Surrogate-model predictions

[estimated r2SCAN+rVV10] P21/m HfTe3(001) on P4/mmm FePt(100): work of interfacial separation = 1.75 J/m2
[estimated r2SCAN+rVV10] tetragonal Mn₃Ga(001) on top of rock-salt KF(100) (remark: this method failed a lab check: work of separation): work of interfacial separation = 0.49 J/m2
[estimated r2SCAN+rVV10] tetragonal Sn(110) on top of CrB-type NiB(111): work of interfacial separation = 1.78 J/m2
[estimated r2SCAN+rVV10] P4/mmm CoPt(001) on P4/mmm TiAl(101): work of interfacial separation = 4.88 J/m2
[estimated r2SCAN+rVV10] cubic TiIr₃(110) on top of rhombohedral NdAlO₃(101̄4) (remark: this method failed a lab check: work of separation): work of interfacial separation = 2.19 J/m2
[estimated r2SCAN+rVV10] Pm-3m SrHg(100) on F-43m ZnS(111)A (remark: this method failed a lab check: work of separation): work of interfacial separation = 1.52 J/m2
[estimated r2SCAN+rVV10] cubic BaO(100) on top of rock-salt KF(100): work of interfacial separation = 0.64 J/m2
[estimated r2SCAN+rVV10] Fm-3m ScB12(111) on P63/mmc K3Sb(0001) (remark: this method failed a lab check: work of separation): work of interfacial separation = 1.09 J/m2
[estimated r2SCAN+rVV10] orthorhombic Co₂Si(001) on top of orthorhombic FeAl₆(001): work of interfacial separation = 3.77 J/m2
[estimated r2SCAN+rVV10] trigonal Sb₂Te(0001) on top of hcp Tl(0001): work of interfacial separation = 0.54 J/m2
[estimated r2SCAN+rVV10] hexagonal YCu₅(101̄0) on top of tetragonal NbPd₃(001): work of interfacial separation = 3.5 J/m2
[estimated r2SCAN+rVV10] I4/mmm Sr3Ti2O7(001) on Fd-3m Ge(110): work of interfacial separation = 0.77 J/m2